Surrogate-model predictions

estimated r²SCAN+rVV10 predicts that Pm-3m PaIr3(111) on R-3m MgB9N(0001) (remark: this method failed a lab check: work of separation) has a work of separation (WoS) of 5.26 J/m2.

estimated r²SCAN+rVV10 gives AgAuF4(100) grown on BaO(100) a work of separation (WoS) of 0.95 J/m2.